Surrogate-model predictions

crystal & space group & case & theory & result \\
\hline
3C-silicon carbide & F$\bar{4}$3m & pair made of a substitutional oxygen impurity at the carbon site and a fluorine interstitial & ML-estimated HSE & pairing energy for (O$_{\mathrm{C}}$–F$_{\mathrm{i}}$)$^{+1}$ formed from O$_{\mathrm{C}}^{+2}$ + F$_{\mathrm{i}}^{-1}$ (isolated defects minus complex) 2.79 eV \\
diamond cubic silicon & Fd$\bar{3}$m & pair made of arsenic on a lattice site and a manganese interstitial & ML-HSE & pairing energy for E$_{F}$ at the VBM (isolated defects minus complex) -0.71 eV \\
monoclinic zirconia & - & pair made of a substitutional fluorine impurity at the oxygen site and a substitutional antimony impurity at the zirconium site & ML-HSE & pairing energy for E$_{F}$ at the CBM (isolated defects minus complex) 0.33 eV \\
α-alumina & R$\bar{3}$c & pair made of a substitutional lanthanum impurity at the aluminum site and a nickel interstitial & ML-estimated HSE & pairing energy for (La$_{\mathrm{Al}}$–Ni$_{\mathrm{i}}$)$^{0}$ formed from La$_{\mathrm{Al}}^{0}$ + Ni$_{\mathrm{i}}^{0}$ (isolated defects minus complex) 0.34 eV \\
m-hafnium oxide & - & pair made of a substitutional yttrium impurity at the hafnium site and a lithium interstitial & ML-HSE & pairing energy for E$_{F}$ at the CBM (isolated defects minus complex) -0.02 eV \\
zinc-blende gallium arsenide & - & pair made of a substitutional scandium impurity at the gallium site and a nitrogen interstitial & ML-estimated HSE & pairing energy for (Sc$_{\mathrm{Ga}}$–N$_{\mathrm{i}}$)$^{-1}$ formed from Sc$_{\mathrm{Ga}}^{0}$ + N$_{\mathrm{i}}^{-1}$ (isolated defects minus complex) 0.45 eV \\
CuAu-I ordered InGaAs2 & P-4m2 & Be on In's site next to Nb on Ga's site, an ordered alloy & ML-HSE & pairing energy for (Be$_{\mathrm{In}}$–Nb$_{\mathrm{Ga}}$)$^{-1}$ formed from Be$_{\mathrm{In}}^{-1}$ + Nb$_{\mathrm{Ga}}^{0}$ (isolated defects minus complex) 0.13 eV \\
wurtzite GaN & P63mc & Al on Ga's site next to As on Ga's site & estimated HSE & pairing energy for (Al$_{\mathrm{Ga}}$–As$_{\mathrm{Ga}}$)$^{0}$ formed from Al$_{\mathrm{Ga}}^{0}$ + As$_{\mathrm{Ga}}^{0}$ (isolated defects minus complex) 0.06 eV \\
wurtzite aluminum nitride & - & pair made of a substitutional molybdenum impurity at the aluminum site and a substitutional oxygen impurity at the nitrogen site & ML-predicted HSE & pairing energy for (Mo$_{\mathrm{Al}}$–O$_{\mathrm{N}}$)$^{-1}$ formed from Mo$_{\mathrm{Al}}^{-1}$ + O$_{\mathrm{N}}^{0}$ (isolated defects minus complex) 1.94 eV \\
bixbyite indium oxide & - & pair made of a substitutional hafnium impurity at the indium site and a carbon interstitial & ML-HSE & pairing energy for (Hf$_{\mathrm{In}}$–C$_{\mathrm{i}}$)$^{+1}$ formed from Hf$_{\mathrm{In}}^{+1}$ + C$_{\mathrm{i}}^{0}$ (isolated defects minus complex) 0.31 eV \\
C (carbon) & Fd$\bar{3}$m & pair made of germanium on a lattice site and antimony on a lattice site & estimated HSE & pairing energy for E$_{F}$ at the CBM (isolated defects minus complex) -2.87 eV \\
quartz (silica) & P3$_{2}$21 & pair made of a substitutional aluminum impurity at the silicon site and a substitutional strontium impurity at the silicon site & estimated HSE & pairing energy for (Al$_{\mathrm{Si}}$–Sr$_{\mathrm{Si}}$)$^{0}$ formed from Al$_{\mathrm{Si}}^{0}$ + Sr$_{\mathrm{Si}}^{0}$ (isolated defects minus complex) 1.96 eV \\
CaF2 & Fm-3m & Re on Ca's site next to Zn on Ca's site & ML-estimated HSE & pairing energy for (Re$_{\mathrm{Ca}}$–Zn$_{\mathrm{Ca}}$)$^{+3}$ formed from Re$_{\mathrm{Ca}}^{+3}$ + Zn$_{\mathrm{Ca}}^{0}$ (isolated defects minus complex) 0.42 eV \\
cubic ceria & - & pair made of a substitutional cadmium impurity at the cerium site and a cerium-site vacancy & ML-estimated HSE & pairing energy for neutral pair from neutral constituents (isolated defects minus complex) 1.18 eV \\
β-gallium oxide & C2/m & pair made of a substitutional zinc impurity at the gallium site and an iron interstitial & ML-HSE & pairing energy for (Zn$_{\mathrm{Ga}}$–Fe$_{\mathrm{i}}$)$^{+2}$ formed from Zn$_{\mathrm{Ga}}^{0}$ + Fe$_{\mathrm{i}}^{+2}$ (isolated defects minus complex) 0.61 eV \\
HfZrO$_{4}$ (HZO) & Pc & pair made of a substitutional gallium impurity at the hafnium site and a substitutional selenium impurity at the oxygen site, an ordered alloy & ML-HSE & pairing energy for neutral pair from neutral constituents (isolated defects minus complex) 1.97 eV \\
α-quartz GeO2 & P3121 & C on Ge's site next to Y on Ge's site & ML-estimated HSE & pairing energy for neutral pair from neutral constituents (isolated defects minus complex) 1.4 eV \\
wurtzite BeO & P63mc & Sr on Be's site next to interstitial H & surrogate HSE & pairing energy for (Sr$_{\mathrm{Be}}$–H$_{\mathrm{i}}$)$^{+2}$ formed from Sr$_{\mathrm{Be}}^{+1}$ + H$_{\mathrm{i}}^{+1}$ (isolated defects minus complex) -0.05 eV \\
h-BN & P63/mmc & Cl on N's site next to S on N's site & ML-estimated HSE & pairing energy for (Cl$_{\mathrm{N}}$–S$_{\mathrm{N}}$)$^{0}$ formed from Cl$_{\mathrm{N}}^{0}$ + S$_{\mathrm{N}}^{0}$ (isolated defects minus complex) 0.75 eV \\
rhombohedral lanthanum aluminate & - & pair made of a substitutional titanium impurity at the lanthanum site and an aluminum-site vacancy & ML-estimated HSE & pairing energy for E$_{F}$ at the VBM (isolated defects minus complex) -0.1 eV \\
zinc-blende indium phosphide & - & pair made of a substitutional sodium impurity at the indium site and a substitutional zinc impurity at the indium site & ML-predicted HSE & pairing energy for (Na$_{\mathrm{In}}$–Zn$_{\mathrm{In}}$)$^{-3}$ formed from Na$_{\mathrm{In}}^{-2}$ + Zn$_{\mathrm{In}}^{-1}$ (isolated defects minus complex) -0.55 eV \\
cubic Sc2O3 & Ia-3 & Li on Sc's site next to Mg on Sc's site & estimated HSE & pairing energy for (Li$_{\mathrm{Sc}}$–Mg$_{\mathrm{Sc}}$)$^{0}$ formed from Li$_{\mathrm{Sc}}^{0}$ + Mg$_{\mathrm{Sc}}^{0}$ (isolated defects minus complex) 0.99 eV \\
2H-tungsten disulfide & P6$_{3}$/mmc & pair made of a lithium interstitial and an oxygen interstitial & surrogate HSE & pairing energy for neutral pair from neutral constituents (isolated defects minus complex) 0.42 eV \\
zircon-type hafnium silicate & - & pair made of a substitutional magnesium impurity at the hafnium site and an oxygen-site vacancy & ML-estimated HSE & pairing energy for neutral pair from neutral constituents (isolated defects minus complex) 6.77 eV \\
ZnTe (zinc telluride) & F$\bar{4}$3m & pair made of a substitutional gallium impurity at the tellurium site and a substitutional magnesium impurity at the zinc site & ML-HSE & pairing energy for neutral pair from neutral constituents (isolated defects minus complex) 0.31 eV \\